Estimates from a network trained on simulations for materials that may not exist

* rhombohedral Nb2ZnSn2PdRh2 (space group R3): ML-r2SCAN meta-GGA states at Fermi level with spin-orbit coupling 0.327 per eV per atom
* Hf6RuBi2 (space group P-62m): ML-r2SCAN meta-GGA states at Fermi level with spin-orbit coupling 0.65 per eV per atom
* orthorhombic Y3MgZrSc6Pt6 (space group Cmcm): ML-r2SCAN meta-GGA states at Fermi level with spin-orbit coupling 0.77 per eV per atom
* monoclinic LiSr2OsN4 (space group P21/m): ML-r2SCAN meta-GGA states at Fermi level with spin-orbit coupling 0.289 per eV per atom
* monoclinic Sr4CuIn (space group C2/c): ML-r2SCAN meta-GGA states at Fermi level with spin-orbit coupling 0.74 per eV per atom
* orthorhombic Ca5Mg2Sb5F (space group Cmcm): ML-r²SCAN+rVV10 states at Fermi level with spin-orbit coupling 0.0601 per eV per atom
* orthorhombic Y5Rh2Si2 (space group Cmce): ML-r2SCAN meta-GGA states at Fermi level with spin-orbit coupling 0.572 per eV per atom
* tetragonal Pd2ScAu3 (space group P4/mmm): ML-r2SCAN meta-GGA states at Fermi level with spin-orbit coupling 0.387 per eV per atom
* tetragonal CrNi3Pd12 (space group P4/mmm): ML-r2SCAN meta-GGA states at Fermi level with spin-orbit coupling 1.39 per eV per atom
* Zr3SbRh2 (space group P4/mmm): ML-r2SCAN meta-GGA states at Fermi level with spin-orbit coupling 0.77 per eV per atom
* HfLi3Bi3 (space group R-3): ML-r²SCAN+rVV10 states at Fermi level with spin-orbit coupling 0.277 per eV per atom
* hexagonal Hf6AlP2 (space group P-62m): ML-r2SCAN meta-GGA states at Fermi level with spin-orbit coupling 0.231 per eV per atom
* rhombohedral Ir8SnSb3Te4 (space group R-3m): ML-r²SCAN+rVV10 states at Fermi level with spin-orbit coupling 0.444 per eV per atom
* monoclinic La6U3TeS2 (space group C2/m): ML-r²SCAN+rVV10 states at Fermi level with spin-orbit coupling 0.78 per eV per atom
* monoclinic La2Pt2Bi (space group C2/c): ML-r2SCAN meta-GGA states at Fermi level with spin-orbit coupling 0.518 per eV per atom
* orthorhombic Hf18Sb6HAu2 (space group Pmc21): ML-r2SCAN meta-GGA states at Fermi level with spin-orbit coupling 0.505 per eV per atom
* orthorhombic La2Rh2Sn (space group Immm): ML-r2SCAN meta-GGA states at Fermi level with spin-orbit coupling 0.78 per eV per atom
* trigonal Y2CoSn6 (space group P-3m1): ML-r2SCAN meta-GGA states at Fermi level with spin-orbit coupling 0.420 per eV per atom
* TiPtBi (space group F-43m): ML-r2SCAN meta-GGA states at Fermi level with spin-orbit coupling 0.76 per eV per atom
* orthorhombic Ge2AgZn2 (space group Amm2): ML-r2SCAN meta-GGA states at Fermi level with spin-orbit coupling 0.253 per eV per atom
* GaAu (space group Imma): ML-r2SCAN meta-GGA states at Fermi level with spin-orbit coupling 0.275 per eV per atom
* orthorhombic NbReSi (space group Ima2): ML-r2SCAN meta-GGA states at Fermi level with spin-orbit coupling 0.390 per eV per atom
* orthorhombic La3Mg9Fe2Ru10 (space group Pmmn): ML-r2SCAN meta-GGA states at Fermi level with spin-orbit coupling 0.645 per eV per atom
* cubic TiOs4Pt (space group F-43m): ML-r2SCAN meta-GGA states at Fermi level with spin-orbit coupling 0.95 per eV per atom
* tetragonal K2Th2As3O (space group P4/nmm): ML-r2SCAN meta-GGA states at Fermi level with spin-orbit coupling 0.272 per eV per atom
* Cu3TeS4 (space group Pmn21): ML-r2SCAN meta-GGA states at Fermi level with spin-orbit coupling 0.549 per eV per atom
* tetragonal V2AlSb3 (space group P-4m2): ML-r2SCAN meta-GGA states at Fermi level with spin-orbit coupling 0.213 per eV per atom
* tetragonal La3SbAs2 (space group I4/mmm): ML-r²SCAN+rVV10 states at Fermi level with spin-orbit coupling 0.0598 per eV per atom
* tetragonal CaGa18Ni15Ag4 (space group P4/mmm): ML-r2SCAN meta-GGA states at Fermi level with spin-orbit coupling 0.413 per eV per atom
* HfY5In4 (space group P4/mmm): ML-r2SCAN meta-GGA states at Fermi level with spin-orbit coupling 0.554 per eV per atom
* orthorhombic La3Ag (space group Imm2): ML-r2SCAN meta-GGA states at Fermi level with spin-orbit coupling 1.18 per eV per atom
* orthorhombic RhBiMg2 (space group Cmcm): ML-r2SCAN meta-GGA states at Fermi level with spin-orbit coupling 0.351 per eV per atom